formula	space group	case	method	remark	result
O₁₀Sr₅Ta₂	Pmn2₁, orthorhombic	-	ML-r²SCAN+rVV10	-	B0 99 GPa
LiRb₂S₄V	Fddd, orthorhombic	-	ML-DD-r²SCANH with spin-orbit coupling	-	predicted electronic band gap 3.62 eV
Hg₇Rb₁₆Se₃₂SrZn₁₆	C2/m, monoclinic	-	ML-r²SCAN+rVV10	-	effective mass (holes) 1.72 m_0
BaSnTe₃	C2/m, monoclinic	(001) surface plane, from the bulk band edges	ML-r²SCAN+rVV10	-	VBM depth below vacuum 4.75 eV
CaCl₆KTi	C2/c, monoclinic	-	ML-r²SCAN+U+rVV10	-	effective mass (holes) 17.6 m_0
As₃Cd₃DyO₃Y₂	Cm, monoclinic	-	ML-DFT (r2SCAN)	-	elastic shear modulus 37.0 GPa
As₄BeGe₂Hg	I4̄, tetragonal	-	ML-DFT (r2SCAN)	-	average lattice thermal conductivity κL at room temperature without isotope scattering (Boltzmann transport equation, r2SCAN) 7.0 W m⁻¹ K⁻¹
single-layer Sb₂Te₃ contacted by Ta (100)	-	-	ML-r²SCAN+rVV10 with HSE06 band edges	this method failed a lab check	Schottky barrier Φn -0.02 eV
Ge₃NiPt₄Sr₂	P4̄m2, tetragonal	-	ML-DFT (r2SCAN)	-	B0 114 GPa
hexagonal Yb₃Si₅ (101̄0) on a cuprite Cu₂O (111) substrate	-	-	ML-r²SCAN+rVV10 with HSE06 band edges	this method failed a lab check	Schottky barrier Φn 0.72 eV
Bi₃In₅S₁₂	C2/m, monoclinic	point defect C_Bi, in the growth that favours it most	ML-r²SCAN with HSE06 band edges	further charges may be stable	defect formation energy at mid-gap 2.62 eV
Sb8Se3S9	P-1	interstitial H	an ML model of the study of a defect (r²SCAN+rVV10, against HSE06's band edges)	further charges may be stable	ΔEf of the defect at midgap under optimal growth conditions for its formation 0.81 eV